Approximate values from a learned model for real and hypothetical materials (not calculations)

| formula | space group | theory | remark | minimal lattice thermal conductivity (k<sub>min</sub>) [W m-1 K-1] |
|---|---|---|---|---|
| Ga5Au4Sc4 | I4/m | ML-DFT (r2SCAN) | probably metallic, and in good metals electrons carry most of the heat | 0.68 |
| YAl<sub>3</sub>Sb<sub>2</sub> | Immm | ML-r2SCAN+rVV10 | probably metallic, and in good metals electrons carry most of the heat | 0.66 |
| thallium tellurite (Tl<sub>2</sub>TeO<sub>3</sub>) | P321 | ML-r2SCAN+rVV10 | - | 0.34 |
| Pd<sub>2</sub>Cu<sub>8</sub>Si | C2/m | ML-DFT (r2SCAN) | probably metallic, and in good metals electrons carry most of the heat | 1.0 |
| NiCo<sub>6</sub>Sc<sub>12</sub>ZrSe<sub>3</sub> | Cmcm | ML-DFT (r2SCAN) | probably metallic, and in good metals electrons carry most of the heat | 0.9 |
| AlF3 | Pnma | ML-DFT (r2SCAN) | - | 1.7 |
| Ca2PtAu3Sn4 | P-1 | ML-DFT (r2SCAN) | probably metallic, and in good metals electrons carry most of the heat | 0.37 |
| ordered K<sub>3</sub>BiSb<sub>0.5</sub>P<sub>0.5</sub> | P2<sub>1</sub>/c | ML-r2SCAN+rVV10 | - | 0.29 |
| Au<sub>2</sub>Ru<sub>3</sub>Pr<sub>5</sub> | I2<sub>1</sub>3 | ML-DFT (r2SCAN) | probably metallic, and in good metals electrons carry most of the heat | 0.44 |
| InSc<sub>2</sub>Ge<sub>2</sub> | P4/mbm | ML-DFT (r2SCAN) | probably metallic, and in good metals electrons carry most of the heat | 0.76 |
| Sr2ScBiAsO3 | P4/nmm | ML-DFT (r2SCAN) | probably metallic, and in good metals electrons carry most of the heat | 0.74 |
| IrRh<sub>2</sub> | Cmcm | ML-DFT (r2SCAN) | probably metallic, and in good metals electrons carry most of the heat | 1.2 |
| Ca5MgZn6 | Immm | ML-DFT (r2SCAN) | probably metallic, and in good metals electrons carry most of the heat | 0.63 |
| NiZr<sub>2</sub>Si<sub>2</sub> | C2/m | ML-DFT (r2SCAN) | probably metallic, and in good metals electrons carry most of the heat | 1.3 |
| K2H6TeO6Br2 | P21/c | ML-DFT (r2SCAN) | - | 0.62 |
| AlRhRuHf | F-43m | ML-DFT (r2SCAN) | probably metallic, and in good metals electrons carry most of the heat | 1.1 |
| Au<sub>8</sub>VAl<sub>5</sub>MnLa | Cmm2 | ML-DFT (r2SCAN) | probably metallic, and in good metals electrons carry most of the heat | 0.63 |
| CoTa<sub>2</sub>ScTe<sub>2</sub>S<sub>6</sub> | P3m1 | ML-r2SCAN+rVV10 | probably metallic, and in good metals electrons carry most of the heat | 0.54 |
| ZnGa<sub>2</sub>Rh<sub>3</sub> | P4/mmm | ML-DFT (r2SCAN) | probably metallic, and in good metals electrons carry most of the heat | 1.1 |
| C10H8Ag3ClN2O4S2 | C2/c | ML-r2SCAN+rVV10 | - | 0.68 |
| CuCoCdSe3 | P21/m | ML-r2SCAN+rVV10 | probably metallic, and in good metals electrons carry most of the heat | 0.54 |
| AgZrYPt | P4mm | ML-DFT (r2SCAN) | probably metallic, and in good metals electrons carry most of the heat | 0.58 |
| K<sub>10</sub>Hf<sub>4</sub>P<sub>3</sub>Au<sub>3</sub>O<sub>22</sub> | P2<sub>1</sub>/m | ML-DFT (r2SCAN) | - | 0.9 |
| Ni2EuP2 | No. 139 | ML-DFT (r2SCAN) | probably metallic, and in good metals electrons carry most of the heat | 1.1 |